Neural-network predictions for known or invented materials (not calculations):

According to ML-r2SCAN, Y3Si6N11 [P4bm] has a clamped-ion dielectric permittivity ε(∞) of 4.80.

According to ML-r2SCAN with HSE06's shift, amorphous Sb18As19Te63 (remark: a learned potential made the glass; this method failed a lab check) has an estimated band gap energy by the Tauc method of 0.60 eV.

According to ML-r2SCAN+rVV10, a two-layer PdSeS slab (remark: this method failed a lab check) has a work of adhesion of 0.413 J m-2.

At the ML-r2SCAN level, the CaScZr2N4(011) surface [Imma] shows a γ_surf of 1.79 J m-2.

According to ML-r2SCAN+rVV10 with HSE06 band edges, ML PtS2 contacted by Au(100) (remark: this method failed a lab check) has an n-SBH of 0.91 eV.

At the ML-r2SCAN level, a neutral germanium vacancy (V_Ge) in PdGe2Te4 [R-3m] (Ge-rich) shows a ΔEf of 0.75 eV.

According to ML-r2SCAN+rVV10 with HSE06 band edges, the tetragonal MoO2(101)/orthorhombic Sr2Si(100) contact (remark: this method failed a lab check) has an n-SBH of 0.42 eV.

At the ML-r2SCAN+rVV10 level, Ba3Bi2Te2Se4 [R-3m] (remark: without LO-TO splitting) shows an ω_max(Γ) of 168 cm^-1.

According to ML-r2SCAN, Ta2Si on SiGe(110) has an interfacial energy of 1.43 J m-2.

According to ML-r2SCAN, the Ru host with Au solute at T = 500 K has a ΔG_seg at grain boundaries of -0.72 eV.

At the ML model of a dielectric-dependent hybrid with spin–orbit coupling level, the BiAl0.75Sc0.25O3/LaAlO3 heterojunction, pseudomorphic on YGaO3(001) (remark: this method failed a lab check) shows a valence band step from LaAlO3 to BiAl0.75Sc0.25O3 of 0.88 eV.

According to ML-r2SCAN, a dilute V dopant in Pt has an enthalpy of solution from the pure element of -2.62 eV.

According to ML-r2SCAN with hybrid band edges, amorphous Ti0.8Dy0.2O1.9 on InGaP2 (remark: a learned potential made the glass; this method failed a lab check; 4f levels left out) has an electron tunneling barrier of 0.77 eV.

According to ML-r2SCAN, a neutral uranium vacancy (V_U) in Cs2U2O7 [C2/m] (U-rich) has a ΔEf of 14.15 eV.

According to ML-r2SCAN, Zr2ZnCu [P4/mmm] has an estimated bandgap of 0.00 eV.

At the ML-r2SCAN level, the NaHf2N3(100) surface [I4/mmm] (from the bulk band edges) shows an IP of 3.80 eV.

According to ML-r2SCAN, RhHf7(P2O7)8 [P1] has a bulk modulus of 42.8 GPa.

At the ML-HSE06 level, TlScMo2O8 [P-3m1] shows an estimated bandgap of 4.93 eV.

According to ML-r2SCAN, the Y2GeO2(102) surface [I4/mmm] has a vacuum work function of 3.11 eV.

At the ML-r2SCAN with HSE06 band edges level, Ag3In deposited on Ga2AsP(001) (remark: this method failed a lab check) shows an n-SBH of 1.31 eV.

At the ML-r2SCAN+rVV10 level, ML SnSe2 contacted by PdTe2 shows an unrelaxed interfacial cleavage energy of 0.29 J m-2.

According to ML-r2SCAN+rVV10 with HSE06 band edges, the orthorhombic TiGe2(111)/fluorite-type HgF2(111) contact (remark: this method failed a lab check) has an n-SBH of -0.17 eV.

At the ML-HSE06 level, Nd2W2O9 [P21/c] (remark: 4f levels left out) shows an estimated bandgap of 4.62 eV.

At the ML-r2SCAN+rVV10 level, K4ZnP2 [R-3m] (remark: without LO-TO splitting) shows an ω_max(Γ) of 420 cm^-1.

At the ML-r2SCAN+rVV10 level, amorphous Co64Ti20B9Zr7 oxide (remark: a learned potential made the glass) shows a modulus of elasticity in tension of 107 GPa.

According to ML-r2SCAN, quasi-harmonic to first order, B4As3P [Pmc21] has a r²SCAN orientation-averaged coefficient of linear thermal expansion at room temperature of 4.2 ppm/°C.

According to ML-r2SCAN+rVV10, ML BiOBr contacted by Ir(100) has an unrelaxed interfacial cleavage energy of 0.71 J m-2.

At the ML-r2SCAN level, amorphous SiO2/HfO2 with an oxide layer of 75% Nb and 25% Ac (remark: a learned potential made the glass; this method failed a lab check; the HfO2 is largely crystalline) shows a threshold voltage shift of -0.288 V.

At the ML-HSE06 with spin–orbit coupling level, the In0.9375Ga0.0625As/In0.75Ga0.25As0.875P0.125 heterojunction, pseudomorphic on InAs0.25P0.75(001) (remark: this method failed a lab check) shows a valence band step from In0.75Ga0.25As0.875P0.125 to In0.9375Ga0.0625As of 0.12 eV.

At the ML-r2SCAN+U level, Sr2NiSbO6 [C2/m] shows a heat of formation of -2.23 eV atom⁻¹.

At the ML-r2SCAN with HSE06's shift level, amorphous Al48Zr21Bi20Hf11 oxide (remark: a learned potential made the glass; this method failed a lab check) shows an estimated band gap energy by the Tauc method of 4.26 eV.

At the ML-r2SCAN level, Rh4Si3Sn [Pm] shows an estimated bandgap of 0.00 eV.